ML estimates for materials that may not exist (not first-principles results).

When Ba$_{5}$S$_{4}$Se (Immm, orthorhombic) (temperature: 300 K) is calculated with ML-r2SCAN+rVV10, the 50% quantile of the κ$_{L}$-weighted phonon frequency distribution is 38.3 cm⁻¹.
When Al$_{3}$Sc$_{2}$La$_{3}$O$_{12}$ (Ia$\bar{3}$d, cubic) (temperature: 300 K) is calculated with ML-r²SCAN, the 50% quantile of the κ$_{L}$-weighted phonon frequency distribution is 53.3 cm⁻¹.
We ran ML-r2SCAN+rVV10 on Cd$_{3}$K$_{2}$Te$_{4}$ (Pnma, orthorhombic) (temperature: 300 K) and found that its 50% quantile of the κ$_{L}$-weighted phonon frequency distribution is 19.0 cm⁻¹.
We ran ML-r²SCAN on LuLiS$_{2}$ (R$\bar{3}$m, rhombohedral) (temperature: 300 K) and found that its 50% quantile of the κ$_{L}$-weighted phonon frequency distribution is 58.5 cm⁻¹.
We ran ML-r²SCAN on KSi (C2/c, monoclinic) (temperature: 300 K) and found that its 50% quantile of the κ$_{L}$-weighted phonon frequency distribution is 32.3 cm⁻¹.
When Li$_{3}$Sr$_{4}$NaN$_{4}$ (P$\bar{6}$2m, hexagonal) (temperature: 300 K) is calculated with ML-r2SCAN+rVV10, the 50% quantile of the κ$_{L}$-weighted phonon frequency distribution is 59.4 cm⁻¹.
When MnRbP (P4/nmm, tetragonal) (temperature: 300 K) is calculated with ML-r2SCAN+rVV10, the 50% quantile of the κ$_{L}$-weighted phonon frequency distribution is 51.5 cm⁻¹.
We ran ML-r²SCAN on Al$_{2}$Lu$_{2}$CaF$_{14}$ (Pnnm, orthorhombic) (temperature: 300 K) and found that its 50% quantile of the κ$_{L}$-weighted phonon frequency distribution is 44.5 cm⁻¹.